Estimated by a model fitted to DFT

formula & method & remark & interfacial work of separation [J m⁻²] \\
\hline
Ti₃AlC₂ (0001) grown on CuAlTe₂ (103) & ML-predicted r²SCAN+rVV10 & this method failed a lab check: work of separation & 2.75 \\
ZrRh₃ (110) grown on Y₂Si₂O₇ (110) & ML-predicted r²SCAN+rVV10 & this method failed a lab check: work of separation & 1.41 \\
P4/nmm ZrSiSe(001) on I4/mmm In(001) & ML-predicted r²SCAN+rVV10 & - & 0.49 \\
P63/mmc Tl(0001) on P4/mbm Mo3B2(110) & ML-predicted r²SCAN+rVV10 & - & 2.26 \\
Hf₃AlN (010) grown on AlP (110) & ML-predicted r²SCAN+rVV10 & this method failed a lab check: work of separation & 2.8 \\
SiO₂ (001) [I4̄2d] grown on SrNiF₆ (101̄0) & ML-predicted r²SCAN+rVV10 & - & 1.55 \\
PbTe (100) grown on CaMoO₄ (001) & ML-predicted r²SCAN+rVV10 & - & 0.33 \\
Ca₂ZnN₂ (001) grown on ZnF₂ (100) & ML-predicted r²SCAN+rVV10 & - & 0.72 \\
P63/mmc Ti2AlC(0001) on P63/mmc PtSn(10-10) & ML-predicted r²SCAN+rVV10 & - & 3.31 \\
Pt₂Si (112) grown on LaCuO₃ (011̄2) & ML-predicted r²SCAN+rVV10 & - & 2.74 \\
PaIr₃ (110) grown on CaIn₂P₂ (101̄0) & ML-predicted r²SCAN+rVV10 & this method failed a lab check: work of separation & 2.49 \\
I4/mmm Gd2BiO2(001) on Cmcm NiB(111) & ML-predicted r²SCAN+rVV10 & - & 2.59 \\